Estimates, from a fitted model

For each compound: ML-estimated atomic volume Ω [Å³]; ML-estimated formation enthalpy [eV atom⁻¹]
Ca2Zr6SbCl17 26 -2.09
NaSr7Si3O12F3 14.3 -3.43
Ag3Sb0.9Er0.1Cl6 25 -0.83
YZrAgS4 23 -1.66
NdGdO3 15.0 -3.76
tetragonal YGa4Se2 (#139) 22 -0.80
TlDyS2 26 -1.66
Cd7Al4Se13 26 -0.85
Ca3GeI2 33 -1.40
TlSb7H4Cl3O 24 -0.36
orthorhombic ZrSnH4NBr7 (#53) 24 -0.93
Li3La3Cu5O10 11.8 -2.11
Al2AgBr5O (Pbca) 29 -1.51
monoclinic SbBrN5O11 (#14) 15.2 -0.35
Nd2Se2Mo2O13 14.2 -2.21
CdP0.8As0.2 22 -0.18
NH9MgC2O4Cl2 10.7 -1.02
Mg0.2AgSn0.8 21 -0.07
Ti2NO 9.7 -2.27
NaSr4Ta3O12 13.5 -3.23
Cs2LiH6N3 13.8 -0.38
DyNbSe2O8 13.8 -2.14
O8Ni 13.7 -0.14
Ni1.81Zn0.19Mo3O8 10.7 -1.77